Compound; Symmetry; Case; Theory; Remark; Result
Cs2Sc6AlAgO12; P21, monoclinic; -; ML-r2SCAN, with HSE06's ε∞; -; ε(0) 14
Fr2RbScCl6; Fm-3m, cubic; -; ML-r2SCAN+rVV10; -; effective mass of holes 3 m_0
Mg2ZrN2O9; R-3c, rhombohedral; (10-17) slab; ML-r²SCAN; -; surface energy σ 0.5 J m⁻²
amorphous Ti52As42Ta6 oxide; -; -; ML-r2SCAN+rVV10; a learned potential made the glass; modulus of elasticity 75 GPa
non-crystalline B26W74 (2.901 g/cc); -; -; ML-r2SCAN+rVV10; a learned potential made the glass; formation energy relative to the pure elements 0.5 eV atom⁻¹
Ho(TeO3)F; Pnma, orthorhombic; (101) slab; ML-r2SCAN+rVV10; 4f levels left out; ionization potential (IP) 6.4 eV
LaOs2/aluminum antimonide (001); -; -; ML-r²SCAN; -; interface energy per unit area -0.6 J m⁻²
Zr2InTeF9; P-4m2; -; ML-r2SCAN+rVV10; -; electron effective mass m* 1.5 m_0
Ta2Ru5Si; Pbam, orthorhombic; -; ML-r²SCAN; -; predicted band-gap energy 0.0 eV
platinum(IV) oxide (PtO2); Fd-3m, cubic; Pt-site vanadium; ML-r²SCAN; further charges may be stable; transition level ε(+1/0) measured from the VBM 1.1 eV
V3Ge on InP(001); -; -; ML-r2SCAN with HSE06 band edges; this method failed a lab check; barrier height Φ_Bn 0.4 eV
Hf3TiO6; R32; -; ML-r2SCAN+U; -; predicted band-gap energy 0.4 eV